AlBe3 (#166) by ML-r2SCAN meta-GGA (remark: without LO-TO splitting) → top optical phonon 713 cm⁻¹
GaRuO4 (#14) by ML-r2SCAN meta-GGA (remark: without LO-TO splitting) → top optical phonon 771 cm⁻¹
BiPdSbO6 (#1) by ML-PBEsol+U (remark: without LO-TO splitting) → top optical phonon 689 cm⁻¹
LuLa15O24 (#5) by ML-r2SCAN meta-GGA (remark: without LO-TO splitting) → top optical phonon 531 cm⁻¹
TlPbCuSiO4 (#2) by ML-r²SCAN+U (remark: without LO-TO splitting) → top optical phonon 963 cm⁻¹
Ti5Nb3SnO (#20) by ML-r²SCAN+U (remark: without LO-TO splitting) → top optical phonon 455 cm⁻¹
AgGe12Pb16P3 (#1) by ML-r2SCAN meta-GGA (remark: without LO-TO splitting) → top optical phonon 314 cm⁻¹
PbZrO4 (P21/c) by ML-r2SCAN meta-GGA (remark: without LO-TO splitting) → top optical phonon 715 cm⁻¹
LiSiGe2As3 (#1) by ML-r²SCAN+rVV10 (remark: without LO-TO splitting) → top optical phonon 447 cm⁻¹
BeAl2Se4 (#82) by ML-r2SCAN meta-GGA (remark: without LO-TO splitting) → top optical phonon 477 cm⁻¹
Mg3Sb2 (#206) by ML-r²SCAN+rVV10 (remark: without LO-TO splitting) → top optical phonon 281 cm⁻¹
NiInO3 (#146) by ML-r²SCAN+U (remark: without LO-TO splitting) → top optical phonon 614 cm⁻¹
Gd3AlF (#221) by ML-r2SCAN meta-GGA (remark: without LO-TO splitting) → top optical phonon 295 cm⁻¹
ZnBeTe2 (I-42d) by ML-r2SCAN meta-GGA (remark: without LO-TO splitting) → top optical phonon 464 cm⁻¹
Li2BeCl4 (Fd-3m) by ML-r2SCAN meta-GGA (remark: without LO-TO splitting) → top optical phonon 553 cm⁻¹
NaLa2ReO6 (#60) by ML-r2SCAN meta-GGA (remark: without LO-TO splitting) → top optical phonon 748 cm⁻¹
SiP3 (R-3m) by ML-r2SCAN meta-GGA (remark: without LO-TO splitting) → top optical phonon 480 cm⁻¹
La9Gd3Cu3Se9O10 (#154) by ML-r2SCAN meta-GGA (remark: without LO-TO splitting) → top optical phonon 495 cm⁻¹
CaTa2F12 (#2) by ML-r²SCAN+U+rVV10 (remark: without LO-TO splitting) → top optical phonon 716 cm⁻¹
BaNb2O6 (#12) by ML-r2SCAN meta-GGA (remark: without LO-TO splitting) → top optical phonon 832 cm⁻¹
MnTaTe (#216) by ML-r²SCAN+rVV10 (remark: without LO-TO splitting) → top optical phonon 275 cm⁻¹
NiCu3O4 (#223) by ML-r2SCAN meta-GGA (remark: without LO-TO splitting) → top optical phonon 591 cm⁻¹
LaZn3P3 (R-3) by ML-r²SCAN+rVV10 (remark: without LO-TO splitting) → top optical phonon 328 cm⁻¹
Cr2TiO4 (#141) by ML-r²SCAN+U (remark: without LO-TO splitting) → top optical phonon 765 cm⁻¹
GaCr(PrO3)2 (R-3) by ML-r²SCAN+U (remark: without LO-TO splitting) → top optical phonon 716 cm⁻¹
CaS2O5 (#2) by ML-r2SCAN meta-GGA (remark: without LO-TO splitting) → top optical phonon 1179 cm⁻¹
Ho2Ge2O7 (#227) by ML-r2SCAN meta-GGA (remark: without LO-TO splitting) → top optical phonon 770 cm⁻¹
Ca4ZrTa2N4 (P4/mmm) by ML-r2SCAN meta-GGA (remark: without LO-TO splitting) → top optical phonon 712 cm⁻¹
Cs2Si2Se5 (I4/m) by ML-r²SCAN+rVV10 (remark: without LO-TO splitting) → top optical phonon 502 cm⁻¹
ordered BeTe0.75S0.25 (#115) by ML-r2SCAN meta-GGA (remark: without LO-TO splitting) → top optical phonon 580 cm⁻¹
K6Ac4U3S2O16 (#11) by ML-r2SCAN meta-GGA (remark: without LO-TO splitting) → top optical phonon 749 cm⁻¹
WSe6IBr6 (#2) by ML-r²SCAN+U+rVV10 (remark: without LO-TO splitting) → top optical phonon 288 cm⁻¹